Estimates from a network trained on simulations for materials that may not exist (not calculations):

[ML-DFT-r2SCAN] tetragonal La1 P1 Pt5 (P4/mmm), point defect V_Pt^{×}, Pt-rich chemical potentials: ΔM_tot = 0.00 μ_B
[ML-DFT-r2SCAN] Mg3ZnO4 (P-43m), neutral O vacancy, O-rich: ΔM_tot = 0.00 μ_B
[ML-r2SCAN+rVV10] monoclinic As2 Ga2 Pd1 (P2_1/c), point defect V_Pd^{×}, Pd-rich chemical potentials: ΔM_tot = 0.00 μ_B
[ML-DFT-r2SCAN] AlV6Fe8CoGe8 (P-3m1), neutral Al vacancy, Al-rich: ΔM_tot = 0.08 μ_B
[ML-DFT-r2SCAN] rhombohedral In1 Ni5 Sr1 (R-3m), point defect V_In^{×}, In-rich chemical potentials: ΔM_tot = 1.16 μ_B
[ML-DFT-r2SCAN] Sr3Gd3Ge2SbO14 (P321), neutral O vacancy, O-rich: ΔM_tot = -0.01 μ_B
[ML-DFT-r2SCAN] Y3Zn9Si2 (Immm), neutral Zn vacancy, Zn-rich: ΔM_tot = 0.00 μ_B
[ML-DFT-r2SCAN] hexagonal Nb3 Si1 Zn9 (P6_3/mmc), point defect V_Zn^{×}, Zn-rich chemical potentials: ΔM_tot = 0.00 μ_B
[ML-DFT-r2SCAN] SrWN2 (P63/mmc), neutral Sr vacancy, Sr-rich: ΔM_tot = -0.01 μ_B
[ML-DFT-r2SCAN] monoclinic N9 Nb1 Si2 Sr7 (P2_1/m), point defect V_Si^{×}, Si-rich chemical potentials: ΔM_tot = 0.03 μ_B
[ML-DFT-r2SCAN] Mg3Ir (Pnma), neutral Ir vacancy, Ir-rich: ΔM_tot = -0.01 μ_B
[ML-r2SCAN+U] monoclinic Fe4 O9 Ra1 (P2/c), point defect V_Ra^{×}, Ra-rich chemical potentials: ΔM_tot = 0.22 μ_B